Approximate values: calculated results with some random noise added.

Result for the Si-for-Ga or Si-for-In substitution at the heterointerface of In0.5Ga0.5P on (001)-oriented GaAs (1.56·10¹⁴ at./cm²), approximate r2SCAN meta-GGA level, E_seg (relative to bulk In0.5Ga0.5P): about 0.17 eV.
For the E_seg (relative to bulk Si0.75Ge0.25) for Bi in place of Ge or Si at the interface of Si0.75Ge0.25 on Si(001) (0.84×10¹⁴ per cm²) (remark: the alloy is an ordered stand-in), the approximate r2SCAN meta-GGA value is about 0.0 eV.
In the approximate r2SCAN meta-GGA description of F as an interstitial at the interface of GaP on Si(001) (1.69×10¹⁴ per cm²), the E_seg (relative to bulk GaP) is about -0.44 eV.
Property: E_seg (relative to bulk Si0.75Ge0.25); system: tin occupying Ge or Si lattice sites at the interface of Si0.75Ge0.25 on (110)-oriented silicon (1.19·10¹⁴ at./cm²) (remark: the alloy is an ordered stand-in); approximate HSE06 hybrid DFT value: -0.05 eV.
The interfacial segregation energy (Si bulk reference) that approximate r2SCAN meta-GGA assigns to tin occupying Ge or Si lattice sites at the interface of Si0.5Ge0.5 on (111)-oriented silicon (0.65·10¹⁴ at./cm²) (remark: the alloy is an ordered stand-in) is 0.0 eV.
Here the E_seg (relative to bulk InP) for O in place of As or P at the interface of In0.5Ga0.5As on InP(001) (0.72×10¹⁴ per cm²) is given by approximate r2SCAN meta-GGA as 0.0 eV.
Within approximate HSE06 hybrid DFT, the E_seg (relative to bulk GaN) for Sb in place of N at the interface of AlN on GaN(0001) (2.85×10¹⁴ per cm²) comes to -0.01 eV.
